Rough figures, taken from calculations and perturbed at random

cubic Y2O3 (Ia-3), V_Y-H_i pair
functional: approximate HSE06
remark: the host may rearrange around v_Y–H_i(+1)
+1/-2 charge-state transition energy above the VBM: 1.33 eV

wurtzite BeO (P63mc), Li on Be's site
functional: approximate HSE06
thermodynamic charge transition level (0/-1) from the valence band: 1.03 eV

silicon, 1NN complex of a vacancy on the Si sublattice with Se at a site normally held by Si
functional: approximate HSE06
+1/0 level, VBM-referenced: 0.93 eV

α-Al2O3, N_O-V_O pair
functional: approximate HSE06
remark: at or just beyond a band edge in HSE06
-1/-3 charge-state transition energy above the VBM: 8.59 eV

HfZrO4 (Pc), Mg on the Hf sublattice and W substituting for Hf side by side, an ordered alloy
functional: approximate HSE06
0/-1 charge-state transition energy above the VBM: 3.46 eV

4H-SiC, As substituting for Si immediately neighbouring a vacancy left by a missing Si atom
functional: approximate HSE06
remark: As_Si–v_Si can rearrange into a lower defect
position of the -1/-2 level above the VBM: 2.58 eV

baddeleyite (ZrO2), nearest-neighbor pair of an O vacancy and a Nb atom occupying a Zr site
functional: approximate HSE06
ε(-1/-2) − E_V: 5.03 eV

zinc-blende GaAs, Be on Ga's site next to Ga on As's site
functional: approximate HSE06
location of ε(-1/-2) above the valence band edge: 1.46 eV

cubic BN, B vacancy
functional: approximate HSE06
transition level above valence band (+1/0): 0.46 eV

wurtzite GaN, complex of In on the Ga site and a Ga vacancy
functional: approximate HSE06
remark: In_Ga–v_Ga can rearrange into a lower defect
transition level above valence band (-1/-2): 1.71 eV

diamond, complex of one Be atom in place of a host C atom and Be substituting for C at nearest-neighbour separation
functional: approximate HSE06
transition level above valence band (0/-1): 1.13 eV

rutile SnO2 (P42/mnm), Sb on the Sn site next to a missing O atom
functional: approximate HSE06
transition level above valence band (+3/+1): 1.51 eV

rutile GeO2, F on O's site next to a vacancy of Ge
functional: approximate HSE06
remark: F_O–v_Ge(+2) can rearrange into a lower defect; the host may rearrange around F_O–v_Ge(+2); a lower state of F_O–v_Ge(+2) may be missing; F_O–v_Ge(+1) can rearrange into a lower defect; the host may rearrange around F_O–v_Ge(+1); F_O–v_Ge can rearrange into a lower defect
(+2/+1) level measured from the valence band maximum: 0.2 eV

monoclinic HfO2 (P21/c), W at a site normally held by Hf adjacent to one Si atom in place of a host Hf atom
functional: approximate HSE06
transition level for 0/-1 relative to the VBM: 4.73 eV

β-Ga2O3, substitutional Ca on the Ga site directly beside Li at a site normally held by Ga
functional: approximate HSE06
remark: the host may rearrange around Ca_Ga–Li_Ga(+1)
+1/0 level, VBM-referenced: 0.22 eV

rock-salt MgO, Na_Mg-H_i complex
functional: approximate HSE06
(0/-2) level measured from the valence band maximum: 5.3 eV

rhombohedral perovskite LaAlO3, empty La lattice site immediately neighbouring N substituting for O
functional: approximate HSE06
transition level above valence band (-3/-4): 3.05 eV

bulk 2H-WSe2, Ta on W's site next to a vacancy of W
functional: approximate HSE06
position of the -1/-2 level above the VBM: 0.18 eV

wurtzite AlN (P63mc), nearest-neighbor pair of an extra, interstitial hydrogen atom and gallium replacing an aluminum atom
functional: approximate HSE06
position of the +1/-1 level above the VBM: 3.02 eV

HfSiO4 (I41/amd), H_i interstitial beside the oxygen vacancy
functional: approximate HSE06
remark: the atom fills the vacancy
+3/+1 charge-state transition energy above the VBM: 1.76 eV

crystalline InGaZnO4, with Ga and Zn ordered in rows, N_O-F_i pair
functional: approximate HSE06
remark: N_O–F_i can rearrange into a lower defect
transition level above valence band (-1/-2): 2.22 eV

alpha-quartz SiO2 (P3221), N_O-V_O pair
functional: approximate HSE06
remark: N_O–v_O(+1) has rearranged away from the named sites; N_O–v_O(0) has rearranged away from the named sites
transition level above valence band (+1/0): 4.05 eV

zinc-blende CdTe, Ga_Cd-Ga_Cd complex
functional: approximate HSE06
+2/0 level relative to the VBM: 1.36 eV

β-Si3N4, C on N's site next to C on Si's site
functional: approximate HSE06
+1/0 thermodynamic level (from VBM): 0.89 eV